ML estimates for possibly hypothetical materials (not first-principles results):

La2Pt5Sn [I4mm] was studied in ML-r2SCAN, where its reflectance at 550 nm equals 52 %.

Hf17ScZn2Pd7Ru [Amm2] was studied in ML-r2SCAN, where its reflectance at 550 nm equals 55 %.

Ti$_{3}$In$_{2}$Si$_{4}$ [C2/m] was studied in ML-r2SCAN, where its reflectance at 550 nm equals 51 %.

Within ML-r2SCAN, YbZn$_{2}$In [Fm$\bar{3}$m] is found to have a reflectance at 550 nm of 68 %.

NbTi$_{4}$Mo$_{3}$ [Pmmm] was studied in ML-r2SCAN, where its reflectance at 550 nm equals 56 %.

Mg$_{3}$Ga$_{8}$ [C2/m] was studied in ML-r2SCAN, where its reflectance at 550 nm equals 83 %.

YPd14Au [P4/mmm] was studied in ML-r2SCAN, where its reflectance at 550 nm equals 62 %.

Within ML-r2SCAN, LaCa3Zn4 [P4/mmm] is found to have a reflectance at 550 nm of 60 %.

Within ML-r2SCAN, Y$_{6}$In$_{6}$PPd$_{4}$Rh$_{10}$ [P$\bar{1}$] is found to have a reflectance at 550 nm of 53 %.

Ba$_{2}$Pd$_{4}$InAs$_{3}$ [P$\bar{4}$m2] was studied in ML-r2SCAN, where its reflectance at 550 nm equals 48 %.

Np$_{4}$BF$_{2}$Cl$_{3}$ [C2/m] was studied in ML-r2SCAN, where its reflectance at 550 nm equals 30 %.

Zr6NiSi2H10 [P-3] was studied in ML-r2SCAN, where its reflectance at 550 nm equals 48 %.